- (10-110) TeS2 surface [R-3m, no. 166], from the bulk band edges: ML-r²SCAN+rVV10 ionization potential 5.54 eV